Ge27As37Te28Se8 glass was studied in ML-r²SCAN+D3 (remark: a learned potential made the glass), where its formation energy equals 0.06 eV/atom. NdReO4(CO3) in P21/c was studied in ML-HSE06 (remark: 4f levels left out), where its predicted band gap equals 5.13 eV. Within ML-r2SCAN, CuNiAgSnO7 in P-1 is found to have a predicted band gap of 0.12 eV. Within ML-r²SCAN+rVV10, amorphous Ge55Te37Se8 (remark: a learned potential made the glass) is found to have a density of 5.40 g/cm³. Within ML-r²SCAN with HSE06 band edges, a substitutional lithium impurity at the calcium site in Ba2CaMoO6 in I4/m (in the growth regime where the defect forms most readily) (remark: further charges may be stable) is found to have a formation energy with Fermi level in mid gap of 0.14 eV. a cubic indium arsenide (110)/rhombohedral RbHoS2 (10-14) heterostructure was studied in ML-r²SCAN+rVV10 with HSE06 band edges (remark: 4f levels left out), where its valence offset (film less substrate) equals 1.21 eV. Within ML-HSE06, amorphous Si60La34Ta6 oxide (remark: a learned potential made the glass) is found to have a predicted gap with tail states of 5.67 eV. Ga15Te31S54 glass was studied in ML-HSE06 (remark: a learned potential made the glass), where its predicted gap without tail states equals 1.56 eV. Cs3SbO4 in Pnma was studied in ML-HSE06, where its predicted band gap equals 4.49 eV. Within ML-r²SCAN+rVV10 with HSE06 band edges, the D03 LaMg3 (110)/tetragonal lanthanum copper oxyselenide (102) interface (remark: this method failed a lab check) is found to have an electron barrier of 1.12 eV. Within ML-r2SCAN, the (331) face of CsHMoO4 in F-43m is found to have an ionization energy of 7.09 eV. Rb2Al6VIO14F15 in P-1 was studied in ML-G0W0 with spin-orbit coupling, where its predicted band gap equals 4.87 eV.